Estimated by a model fitted to DFT

compound & system & theory & result \\
\hline
4H-SiC & substitutional Al on the C site complexed with substitutional Sc on the Si site & ML-predicted HSE06 hybrid DFT & pairing energy for Fermi energy at the conduction band edge (energy released on pairing) -0.89 eV \\
monoclinic HfO$_2$ & substitutional K on the Hf site complexed with substitutional Sc on the Hf site & ML-estimated HSE06 hybrid DFT & pairing energy for neutral defects (energy released on pairing) 1.31 eV \\